# A fitted model's guesses for real and hypothetical materials (not calculations)

Crystal  Space group  Case  Method  Remark  Result
film of hexagonal Zr5Si3(0001) on rhombohedral InF3(0001)  -  -  ML-r2SCAN+rVV10 with HSE06 band edges  this method failed a lab check  electron barrier 0.09 eV
CuSeF  P4/nmm, tetragonal  (112) surface  ML-r²SCAN  -  work function 5.45 eV
LaGeF5  P2_12_12_1, orthorhombic  -  ML-r2SCAN, with HSE06's ε∞  -  static permittivity 11.5
yttrium oxytungstate  P4_2/mnm, tetragonal  (110) surface, from the bulk band edges  ML-HSE  -  ionization potential 7.86 eV
P63/mmc Mg(0001) on Pnma BaH2(100)  -  -  ML-r2SCAN+rVV10 with HSE06 band edges  this method failed a lab check  electron barrier 1.14 eV
Ce2AcUO8  Pmmm, orthorhombic  (001) surface  ML-r²SCAN  -  ionization potential 4.18 eV
CaYAgS3  C2/m, monoclinic  -  ML-r²SCAN  -  electronic permittivity 6.28
Zr2Be2Nb7N7Cl8  R3m, rhombohedral  -  ML-rev-vdW-DF2  -  energy of formation -1.50 eV per atom
Ge3TeSe2  P3m1, trigonal  Ge-site Ga  ML-HSE  further charges may be stable  transition level above valence band (0/-1) 0.09 eV
La2Mn3CuAg4  P-4m2  -  ML-r²SCAN  -  predicted band gap 0.00 eV
Lu2Zr6Ga4Co15Ge3  Pmmm, orthorhombic  -  ML-r²SCAN  -  plasma frequency 2.12 eV
orthorhombic scandium(III) molybdate  -  O-site C  ML-HSE  further charges may be stable  transition level above valence band (0/-1) 3.78 eV
K4Rb6Ni4Hg5Pd6  Pmm2, orthorhombic  -  ML-r²SCAN  -  plasma frequency 1.82 eV
PtAg2Au4  C2/m, monoclinic  -  ML-r²SCAN  -  plasma frequency 6.49 eV
V7Zn4AgIr2S8  Pm, monoclinic  -  ML-r²SCAN  -  bulk modulus 99 GPa
hexagonal PdTe(10-10)/cubic FeNi3(110) junction  -  -  ML-r2SCAN+rVV10  this method failed a lab check  work of separation 2.62 J/m²
VO_x-inserted amorphous SiO2/HfO2 at a cation dose of 3.6×10¹⁴ cm⁻²  -  -  ML-r²SCAN  a learned potential made the glass; this method failed a lab check; the HfO2 is largely crystalline  threshold shift -0.233 V
In0.625Ga0.375As0.25P0.75/Al0.6875Ga0.3125As0.25P0.75 heterojunction on GaSb(001)  -  -  ML-HSE06 + SOC  this method failed a lab check  electron barrier from the first layer into the second 0.19 eV
NdSbO4  C2/c  at 300 K  ML-r²SCAN  -  isotopically pure lattice thermal conductivity 6.0 W/(m K)
CaCu4Mo2O7  Cmme, orthorhombic  -  ML-HSE  -  predicted band gap 1.26 eV
SrB4Se7  Pmn2_1, orthorhombic  vacancy on the Sr sublattice  ML-DD-RSH-CAM  further charges may be stable  transition level above valence band (+1/0) 0.13 eV
hafnium calcium oxynitride glass (Ca/(Hf+Ca) = 0.38, N/(N+O) = 0.5)  -  -  ML-r²SCAN  a learned potential made the glass  static dielectric constant 19.0
WPd6Bi  Fm-3m, cubic  (111) surface  an ML model of the study of adsorption in HSE06+D4 (starting from r2SCAN's structures)  -  adsorption energy of H by HSE06+D4 -0.89 eV
largely disordered Tl3Pt/a-ZrO2 interface, with 4.5 O/nm² at the interface  -  -  ML-r²SCAN  a learned potential made the glass  unrelaxed work of separation 2.11 J/m²
double-layer ZrTeS  -  -  ML-r2SCAN+rVV10  this method failed a lab check  work of separation 0.283 J/m²
amorphous Sc33Al25Si22Mg20 oxide  -  -  ML-HSE  a learned potential made the glass  predicted gap with tail states 5.39 eV
FeRhAu  Cmcm  (001) surface  ML-GGA-PBEsol  -  work function 4.99 eV
fcc Ag(110)/tetragonal Ba2ZnN2(101) junction  -  -  ML-r2SCAN+rVV10  this method failed a lab check  work of separation 1.06 J/m²
C8H12N12  P2_1/c, monoclinic  at 300 K  ML-r²SCAN  -  isotopically pure lattice thermal conductivity 2.65 W/(m K)
tetragonal V5Si3(110)/orthorhombic GeAsSe(001) junction  -  -  ML-r2SCAN+rVV10  this method failed a lab check  work of separation 2.42 J/m²
P6/mmm BaAg5(11-21) on P42/mnm TiO2(101)  -  -  ML-r2SCAN+rVV10 with HSE06 band edges  this method failed a lab check  electron barrier 0.38 eV
film of fcc Rh(111) on cubic AgCl(100)  -  -  ML-r2SCAN+rVV10 with HSE06 band edges  this method failed a lab check  electron barrier 1.03 eV